According to ML-r2SCAN, orthorhombic Cd5Mg3O8 (space group Pmn2_1) (temperature: 300) has a r2SCAN-BTE orientationally averaged lattice thermal conductivity at room temperature in the isotopically pure limit of 8.9 W/mK.

According to ML-r2SCAN+rVV10, K3SbS3 (space group P213) (at 300 K) has an isotopically pure κ_ph of 0.52 W/mK.